Estimates for ideal, clean interfaces

According to ML-estimated r2SCAN+rVV10, a tetragonal Sn (110)/hexagonal Nb2AlC (0001) stack has a work per unit area to separate the interface into two free surfaces of 3.36 J/m2.
According to ML-estimated r2SCAN+rVV10, a rhombohedral InSe (0001)/orthorhombic CaSO4 (001) stack has a work per unit area to separate the interface into two free surfaces of 0.23 J/m2.
According to ML-estimated r2SCAN+rVV10, P63mc InN(10-10) on Fdd2 Ag2O3(110) has a work per unit area to separate the interface into two free surfaces of 2.54 J/m2.
According to ML-estimated r2SCAN+rVV10, a tetragonal NbP (103)/orthorhombic NbB (111) stack has a work per unit area to separate the interface into two free surfaces of 3.56 J/m2.
According to ML-estimated r2SCAN+rVV10, a hexagonal Ru7B3 (10-10)/AlB2-type ThNi2 (10-10) stack has a work per unit area to separate the interface into two free surfaces of 4.55 J/m2.
At the ML-estimated r2SCAN+rVV10 level, F-43m GaSb(110) on R-3 Ba2BiSbO6(10-14) shows a work per unit area to separate the interface into two free surfaces of 0.9 J/m2.
According to ML-estimated r2SCAN+rVV10, a cubic HgF2 (111)/cubic CaF2 (111) stack has a work per unit area to separate the interface into two free surfaces of 1.05 J/m2.
At the ML-estimated r2SCAN+rVV10 level, a layered hexagonal MgMoN2 (10-10)/layered LiNbO2 (0001) stack shows a work per unit area to separate the interface into two free surfaces of 1.07 J/m2.